P63/mmc VP(10-10) on R-3m RbHoSe2(10-14)
functional: ML-r2SCAN+rVV10
shortest distance across: 2.52 Å

Ir(110) grown on KPrTe2(10-14)
functional: ML-r2SCAN+rVV10
shortest distance across: 2.64 Å

Ba3Nb2O8(01-12) grown on Cs2Se3(010)
functional: ML-r2SCAN+rVV10
shortest distance across: 2.86 Å

Tl(0001) grown on MgTe2O5(110), lattice match 2
functional: ML-r2SCAN+rVV10
shortest distance across: 2.59 Å

PdS2(001) grown on ScF3(110)
functional: ML-r2SCAN+rVV10
shortest distance across: 2.74 Å

trigonal Si3N4(10-10) grown on Ca4Al6O13(100)
functional: ML-r2SCAN+rVV10
shortest distance across: 1.62 Å

PtSn(10-10) grown on Nb2O5(100)
functional: ML-r2SCAN+rVV10
shortest distance across: 2.16 Å

P-4m2 InGaAs2(112) [zincblende (110)] on F-43m CdS(110)
functional: ML-r2SCAN+rVV10
shortest distance across: 2.41 Å

P63/mmc Re(0001) on Pm-3m AuZn(110)
functional: ML-r2SCAN+rVV10
shortest distance across: 2.67 Å

Ge2Sb2Te5(0001) grown on MgWO4(010)
functional: ML-r2SCAN+rVV10
shortest distance across: 3.23 Å

CuInSe2(101) grown on tetragonal ZrO2(100)
functional: ML-r2SCAN+rVV10
shortest distance across: 2.03 Å

NbAu2(11-20) grown on TaAs(001), lattice match 2
functional: ML-r2SCAN+rVV10
shortest distance across: 2.65 Å

InF3(01-12) grown on Ta2C(01-11)
functional: ML-r2SCAN+rVV10
shortest distance across: 2.00 Å

F-43m CdS(111)B on P63/mmc MoS2(0001)
functional: ML-r2SCAN+rVV10
shortest distance across: 2.81 Å

Fe4N(111) grown on rhombohedral LaAlO3(10-14), lattice match 2
functional: ML-r2SCAN+rVV10
shortest distance across: 1.92 Å

Pd5B2(11-1) grown on AgIn5Se8(001)
functional: ML-r2SCAN+rVV10
shortest distance across: 2.34 Å